Er5Si3 in contact with c-BN(001) by ML-DFT-r2SCAN => interface energy 2.81 J/m²